Rough figures, taken from calculations and perturbed at random.

Question: For the vacancy-P pair ($\mathrm{V_{Si}}$–$\mathrm{P_{Si}}$) in low quartz (SiO$_{2}$) (remark: P_Si–v_Si(-1) has rearranged away from the named sites; the host may rearrange around P_Si–v_Si(-1); P_Si–v_Si(-3) may not be converged), what is the transition level (-1/-3) above E$_{v}$ in approximate PBE0? Answer: about 6.0 eV.
For the vacancy-Ga pair ($\mathrm{V_{O}}$–$\mathrm{Ga_{Sn}}$) in cassiterite (SnO$_{2}$) (remark: at or just beyond a band edge in HSE06), the donor level (+1/0) below E$_{c}$ expected from approximate PBE0 is about 0.28 eV.
The E$_{m}$ (along [0 0 1] and possibly other directions) that approximate r2SCAN assigns to migration of the C interstitial in zinc-blende BAs (q=-2) is about 1.3 eV.
Here the conduction band offset of InSe with respect to WTeS for InSe on WTeS is given by approximate r2SCAN+rVV10 with HSE06 band edges as about 0.22 eV.
Here the double acceptor level (-1/-2) below E$_{c}$ for the Nb-Cl pair ($\mathrm{Nb_{Zr}}$–$\mathrm{Cl_{O}}$) in monoclinic ZrO$_{2}$ (P2$_{1}$/c, monoclinic) is given by approximate HSE06 as -0.2 eV.
Estimated metastable double donor level (+2/+1) above E$_{v}$ for the Si-O pair ($\mathrm{Si_{Ga}}$–$\mathrm{O_{P}}$) in zinc-blende GaP (F$\bar{4}$3m, cubic) (approximate r2SCAN): 0.78 eV.
We consider the vacancy-Ge pair ($\mathrm{V_{Y}}$–$\mathrm{Ge_{Y}}$) in cubic Y$_{2}$O$_{3}$ (remark: the host may rearrange around Ge_Y–v_Y(0)), for which the approximate HSE06 complex binding energy (positive means attraction) for neutral pair from neutral constituents is about 3.79 eV.
For the vacancy-La pair ($\mathrm{V_{O}}$–$\mathrm{La_{Hf}}$) in monoclinic ordered Hf$_{0.5}$Zr$_{0.5}$O$_{2}$ (Pc, monoclinic, ordered alloy), approximate HSE06 gives the complex binding energy (positive means attraction) for neutral pair from neutral constituents as 4.1 eV.
